Calculated results with some random noise added

## rutile GeO2, interstitial Sb atom, q = +5
approximate HSE06 results
migration energy (along [0 1 0]): 2.56 eV